At the ML-r2SCAN+rVV10 level, the point defect V_O (q = 0) in Li8SiIr2O10 in Pccm, No. 49 (O-rich conditions) shows a formation enthalpy of 3.69 eV.